Crystal & Method & Remark & Unrelaxed work of separation [J/m²] \\
\hline
largely disordered Cd/a-HfO$_2$ stack & ML-DFT-r2SCAN & a learned potential made the glass & 0.52 \\
largely disordered NiSc/a-HfSiO$_4$ stack & ML-DFT-r2SCAN & a learned potential made the glass & 3.28 \\
crystalline WRh/a-HfO$_2$ stack, interfacial oxygen 4.5 nm⁻² & ML-DFT-r2SCAN & a learned potential made the glass & 2.67 \\
crystalline NbRh/a-HfO$_2$ stack, interfacial oxygen 4.5 nm⁻² & ML-DFT-r2SCAN & a learned potential made the glass & 3.58 \\
crystalline HfYN$_2$/a-ZrO$_2$ stack, interfacial oxygen 2 nm⁻² & ML-DFT-r2SCAN & a learned potential made the glass & 4.37 \\
crystalline WMo on amorphous HfSiO4 & ML-DFT-r2SCAN & a learned potential made the glass & 1.67 \\
Mo3Mg on amorphous ZrO2 & ML-DFT-r2SCAN & a learned potential made the glass & 2.38 \\
crystalline VC/a-Al$_2$O$_3$ stack, interfacial oxygen 2 nm⁻² & ML-DFT-r2SCAN & a learned potential made the glass & 1.99 \\
ZnLu/a-HfO$_2$ stack & ML-DFT-r2SCAN & a learned potential made the glass & 3.46 \\
crystalline Mo$_3$AlN$_4$/a-HfO$_2$ stack & ML-DFT-r2SCAN & a learned potential made the glass & 2.44 \\
W$_3$Ni/a-Al$_2$O$_3$ stack & ML-DFT-r2SCAN & a learned potential made the glass & 2.23 \\
crystalline AlTaN$_2$/a-Al$_2$O$_3$ stack & ML-DFT-r2SCAN & a learned potential made the glass & 2.27 \\
crystalline Zn3W on amorphous ZrO2 & ML-DFT-r2SCAN & a learned potential made the glass & 1.69 \\
Mo$_3$In/a-Al$_2$O$_3$ stack & ML-DFT-r2SCAN & a learned potential made the glass & 0.80 \\
crystalline Nb3TiN4 on amorphous SiO2 & ML-DFT-r2SCAN & a learned potential made the glass & 0.73 \\
crystalline Mo$_3$AlC$_4$/a-HfO$_2$ stack, interfacial oxygen 2 nm⁻² & ML-DFT-r2SCAN & a learned potential made the glass & 3.01 \\
Au$_3$Tc/a-ZrO$_2$ stack & ML-DFT-r2SCAN & a learned potential made the glass & 0.76 \\
Be$_3$Hf/a-SiO$_2$ stack & ML-DFT-r2SCAN & a learned potential made the glass & 2.60 \\
Ni3Zr on amorphous Al2O3 & ML-DFT-r2SCAN & a learned potential made the glass & 2.23 \\
Ag$_3$Y/a-Al$_2$O$_3$ stack & ML-DFT-r2SCAN & a learned potential made the glass & 1.86 \\
Nb$_3$Ta/a-HfSiO$_4$ stack & ML-DFT-r2SCAN & a learned potential made the glass & 2.17 \\
crystalline HfW/a-HfSiO$_4$ stack & ML-DFT-r2SCAN & a learned potential made the glass & 2.94 \\
VSb/a-SiO$_2$ stack & ML-DFT-r2SCAN & a learned potential made the glass & 0.06 \\
La$_3$Pt/a-HfO$_2$ stack & ML-DFT-r2SCAN & a learned potential made the glass & 3.12 \\
Mo$_3$Sc/a-ZrO$_2$ stack & ML-DFT-r2SCAN & a learned potential made the glass & 3.87 \\
crystalline TiAu/a-HfO$_2$ stack & ML-DFT-r2SCAN & a learned potential made the glass & 3.14 \\
largely disordered BeOs/a-HfO$_2$ stack & ML-DFT-r2SCAN & a learned potential made the glass & 3.12 \\
CdAg/a-HfO$_2$ stack & ML-DFT-r2SCAN & a learned potential made the glass & 0.57 \\
Tl$_3$Sr/a-HfO$_2$ stack & ML-DFT-r2SCAN & a learned potential made the glass & 1.47 \\
crystalline MoTi/a-SiO$_2$ stack & ML-DFT-r2SCAN & a learned potential made the glass & 2.87 \\
GaRu/a-Al$_2$O$_3$ stack & ML-DFT-r2SCAN & a learned potential made the glass & 0.84 \\
AuCo/a-HfO$_2$ stack, interfacial oxygen 7 nm⁻² & ML-DFT-r2SCAN & a learned potential made the glass & 2.61 \\